Nb5Se4(110)/BiSe2(100) by ML-r²SCAN+rVV10 (remark: this method failed a lab check) => work of separation 0.93 J/m^2